Approximate values: calculated results with some random noise added.

Here the 3D migration barrier for Ta migration by the interstitial mechanism in AlAs (F-43m, zinc-blende, charge +2, unpaired electrons: 3) (remark: If the spin changes on the way, to 1 unpaired electrons, the barrier in r2SCAN could be as low as 2.27 eV; If the spin changes on the way, to 1 unpaired electrons, the barrier in HSE06 could be as low as 2.34 eV) is given by approximate DFT-r2SCAN as 1.95 eV.
As for Ga migration by the interstitial mechanism in BeO (P63mc, wurtzite, charge +1), the barrier to migration along the (0 0 1) plane with approximate DFT-HSE06 comes out at about 1.92 eV.
The value we adopt for the approximate DFT-HSE06 barrier to migration along the (0 0 1) plane of Cu migration by the vacancy mechanism in BeO (P63mc, wurtzite, on Be's site, paired with a vacancy of Be, charge -2, unpaired electrons: 1) is about 1.93 eV.
With approximate DFT-HSE06, the barrier to migration along the (0 0 1) plane for diffusion of the Ca_Al-Va_Al complex in AlN (P6₃mc, wurtzite, charge state -4) (remark: The guest and the vacancy have formal charges of one sign, so they may repel, and be kept together only by the definition) is about 2.43 eV.
